Machine-learning estimates, not calculations

K$_{2}$PdCl$_{4}$(001) (P4/mmm) covered by TaC(100) (Fm$\bar{3}$m)
functional: ML-r2SCAN+rVV10
remark: this method failed a lab check: work of separation
work of separation: 0.3 J/m²

NbAs(001) (I4$_{1}$md) covered by Ti$_{2}$C(110) (Fd$\bar{3}$m)
functional: ML-r2SCAN+rVV10
work of separation: 3.7 J/m²